Learned estimates of DFT results for possibly hypothetical materials (not first-principles results).

ML-r2SCAN+rVV10 run on amorphous silicon yttrium boron oxynitride (Y/(Si+Y+B) = 0.05, B/(Si+Y+B) = 0.03, N/(N+O) = 0.37) (remark: a learned potential made the glass) finished: density = 2.7 g/cm³
ML-DFT-r2SCAN run on SrLa4Sn2 (P-4m2, #115) finished: shear modulus = 21 GPa
ML-DFT-r2SCAN run on Ga8SbAs7Rh16 (Pmc2_1, #26) finished: bulk modulus = 173 GPa
ML-r2SCAN+rVV10 run on PtSeO3 (C2/m, #12) finished: shear modulus = 18 GPa
ML-r2SCAN+U+rVV10 and HSE06 run on RbCoF6 (P-1, #2) finished: electronic permittivity = 2.7
ML-DFT-r2SCAN run on ZrNi2Si2–ZnTe(001) interface finished: interface energy = 1.1 J/m²
ML-r2SCAN+rVV10 with HSE06 band edges run on tetragonal SmSF(001) with an orthorhombic GeSe(001) overlayer (remark: 4f levels left out) finished: valence offset (film less substrate) = 1.8 eV
ML-DFT-r2SCAN run on TiSi on InGaP2(110) finished: interface energy = 0.7 J/m²
ML-DFT-r2SCAN run on (110)-oriented BeSiAsP surface (Cc, #9) finished: ionization energy = 5.4 eV
ML-r2SCAN+rVV10, quasi-harmonic to first order run on Nb3Co4Se2 (C2/m, #12) finished: mean linear thermal expansion at 300 K by r2SCAN = 10 10⁻⁶/K
ML-DFT-r2SCAN run on RhSn–InP(001) interface finished: interface energy = 0.8 J/m²
ML-DFT-r2SCAN run on ScIrPdGa (I-4m2, #119) finished: shear modulus = 70 GPa
ML-DFT-r2SCAN run on (10-14)-oriented MnSc3O6 surface (R-3, #148) finished: surface energy = 1.3 J/m²
ML-DFT-r2SCAN run on a-Si0.63Bi0.18Te0.14Ba0.05O1.86 (remark: a learned potential made the glass) finished: static dielectric constant = 9
ML-DFT-r2SCAN run on La3ZnPt2AuIn2 (Amm2, #38) finished: bulk modulus = 87 GPa
ML-DFT-r2SCAN run on BaNi2Sb2 (I4/mmm), (114) surface finished: adsorption energy of O by r2SCAN = -0.2 eV
ML-r2SCAN+rVV10 run on a-In0.63Al0.27Zn0.1O1.45 (remark: a learned potential made the glass) finished: density = 5.9 g/cm³
ML-r2SCAN+rVV10 with HSE06 band edges run on P63/mmc TlInS2(0001) on P-1 Bi4O7(010) finished: valence offset (film less substrate) = 1.3 eV
an ML model of the study of adsorption in HSE06 (starting from r2SCAN's structures) run on Zr2Pd2Zn (P4/mbm), (100) surface finished: adsorption energy of H by HSE06 = -0.8 eV
ML-DFT-r2SCAN run on RhPt8Al2 (C2/m, #12) finished: plasma frequency = 3.3 eV
ML-r2SCAN+rVV10 run on SrMg6Zn3 (C2/m, #12) finished: formation energy = -0.1 eV per atom
ML-DFT-HSE06 run on K3BAs2 (C2/c), Pm on K's site (remark: further charges may be stable; 4f levels left out) finished: transition level above valence band (0/-1) = 2.0 eV
ML-DFT-r2SCAN run on a-Ti0.53Hf0.47O2 (remark: a learned potential made the glass) finished: static dielectric constant = 24
ML-DFT-r2SCAN run on Ag2WMoO6 (Fm-3m, #225), Mo–Ag antisite pair, charge: 0 finished: energy to exchange two nearby atoms = 3.3 eV
ML-r2SCAN+rVV10 with HSE06 band edges run on SnSeS (P3m1, #156), arsenic-for-selenium substitution, under the most favorable growth conditions for the defect (remark: further charges may be stable) finished: formation energy with Fermi level in mid gap = 1.1 eV
ML-r2SCAN+rVV10 run on K3Bi2I6Cl3 (P-3m1, #164) finished: formation energy = -1.2 eV per atom
ML-r2SCAN+rVV10 with HSE06 band edges run on monolayer GeS contacted by Os(0001) (remark: this method failed a lab check) finished: electron barrier = 0.9 eV
ML-r2SCAN with hybrid band edges run on amorphous Zr0.6Al0.4O1.1N0.47 deposited on 4H-SiC (remark: a learned potential made the glass; this method failed a lab check) finished: electron barrier = 0.0 eV
ML-DFT-r2SCAN run on FeCuO3 (Pnma, #62) (remark: without LO-TO splitting) finished: highest zone-center phonon = 638 cm⁻¹
ML-r2SCAN+rVV10 run on monolayer Bi2Te3 contacted by Fe(110) finished: unrelaxed work of separation = 2.3 J/m²
ML-r2SCAN+rVV10 run on SrW6Te8 (R-3) finished: plasma frequency = 1.2 eV
ML-DFT-r2SCAN run on FeRh6Ga5 (Cmmm, #65), neutral iron vacancy, Fe-rich chemical potentials finished: formation energy = 0.3 eV